formula  symmetry  case  functional  remark  result
Mg3CdTe4  P-4m2  Cu on Mg's site  ML-r2SCAN+rVV10 with HSE06 band edges  further charges may be stable  transition level above valence band (0/-1) 0.90 eV
rhombohedral CaPdAu2  R-3m, rhombohedral  -  ML-DFT-r2SCAN  -  formation energy -0.63 eV per atom
monoclinic SrInCoRuO6  Pc, monoclinic  -  ML-r2SCAN+U  -  estimated band gap 1.06 eV
amorphous Al34Si32B17P17 oxide  -  -  ML-DFT-r2SCAN  a learned potential made the glass  static dielectric constant 4.52
tetragonal Co2PdGa3  P4/mmm, tetragonal  -  ML-DFT-r2SCAN  -  plasma frequency 5.09 eV
orthorhombic Nb2C(100)/antifluorite Na2Te(111) Schottky contact  -  -  ML-r2SCAN+rVV10 with HSE06 band edges  this method failed a lab check  electron barrier 0.11 eV
monoclinic Cs4In3AlSe8  Cc, monoclinic  (0 1 0) surface  ML-r2SCAN+rVV10  -  surface energy 0.33 J/m²
AcLu2CrO6  R3  at 300 K  ML-DFT-r2SCAN  -  isotopically pure lattice thermal conductivity 5.7 W/(m K)
monoclinic Ga2GeS4  C2/m, monoclinic  Mn atom occupying a Ge lattice site, growth conditions most conducive to defect formation  ML-r2SCAN+rVV10 with HSE06 band edges  further charges may be stable  formation energy with Fermi level in mid gap -0.19 eV
Cmcm ScGe(111) on P21/c TaON(11-1)  -  -  ML-r2SCAN+rVV10 with HSE06 band edges  this method failed a lab check  electron barrier 0.41 eV
a-SiCaOxNy (Si:Ca = 89:11, O:N = 93:7)  -  -  ML-r2SCAN with HSE06's shift  a learned potential made the glass; this method failed a lab check  estimated Tauc gap 6.47 eV
orthorhombic Tb2Nb3Ge4  Pnma, orthorhombic  -  ML-DFT-r2SCAN  -  shear modulus 89 GPa
In0.75Al0.25As0.375P0.625/In0.5Ga0.5As on In0.25Ga0.75As(001)  -  -  ML-HSE06 + spin-orbit coupling  this method failed a lab check  electron barrier from the first layer into the second -0.41 eV
tetragonal Zr2GeSi  P4/nmm, tetragonal  neutral missing Zr atom, Zr-rich chemical potentials  ML-DFT-r2SCAN  -  formation energy 3.35 eV
a-Si0.03As0.48Te0.17S0.32  -  -  an ML model of a learned potential  -  density 3.92 g/cm³
tetragonal Ga2Te5(121)/tetragonal CuInSe2(101) heterointerface  -  -  ML-r2SCAN+rVV10 with HSE06 band edges  -  valence offset (film less substrate) -0.18 eV
a-Si0.59Ta0.35Ti0.06O2.175  -  -  an ML model of a learned potential  -  density 3.90 g/cm³
SiGe(001)–TaMoN interface  -  -  ML-r2SCAN with HSE06 band edges  this method failed a lab check  electron barrier 0.76 eV
tetragonal La2MgIr3P4  P-4m2, tetragonal  -  ML-DFT-r2SCAN  -  formation energy -1.10 eV per atom
LiAgMoCl6  P-31c  -  ML-r2SCAN+U+rVV10  -  estimated band gap 0.37 eV
cubic V3Sn(100)/cubic GaSb(100) stack  -  -  ML-r2SCAN+rVV10  this method failed a lab check  work of separation 2.48 J/m²
monoclinic K2ZrTeO6  P2_1/c, monoclinic  (0 0 1) surface  ML-DFT-r2SCAN  -  ionization potential 4.73 eV
Mn3Ga2Ti3O12  Cmm2  neutral O vacancy, O-rich  ML-r2SCAN+U  -  formation energy 4.94 eV
cubic Cs2S  Fm-3m, cubic  (1 0 0) surface  ML-r2SCAN+rVV10  -  surface energy 0.26 J/m²